A fitted model's guesses for possibly hypothetical materials (not calculations).

ScAu5Zn4 (Pbcm) / ML-r2SCAN / plasma frequency ωp 5.41 eV
ordered RhSn0.75Ge0.25 (Pm) / ML-r2SCAN / plasma frequency ωp 4.66 eV